Estimates, from a fitted model

Columns: ML-estimated coefficient of thermal conductivity [W/mK]; ML-estimated bulk modulus [GPa]; ML-estimated Debye characteristic temperature [K]
CeOPSe2: 1.23, 50, 220
In4GeAs2Se: 3.81, 55, 230
Fe₄Cu₂O₇: 6.0, 160, 460
Lu2Ge2S7: 1.88, 52, 260
SiPtO4: 18.7, 130, 460
GdNiP: 12.2, 110, 330
Zn0.55Mg0.45Se: 4.36, 57, 260
RbHg2Cl5: 0.401, 16, 120
Li₂Tb₆Zr₆In₂Se₂₅: 0.78, 59, 230
NaTl₂Br₃: 0.358, 18, 120
AsPtSe: 10.6, 130, 260
Tc₃Te₄Cl: 1.28, 31, 170
LiMg₀.₉₅Mn₀.₀₅Bi: 4.16, 36, 240
Sn₀.₇₅Pt₀.₂₅O: 3.65, 74, 290
Cu0.5GeSn1.3125Si0.4375S4: 0.76, 32, 250
MgGe₀.₄Si₀.₆O₃: 4.91, 140, 720
KSbTe₂: 0.80, 24, 160
Cs3Bi2I6Br3: 0.201, 12, 110
KSrAs: 1.54, 29, 220
Si₀.₉Ga₀.₁C: 104, 210, 1000
Cl₃As₀.₈P₀.₂ (Pnma, orthorhombic): 0.76, 8, 150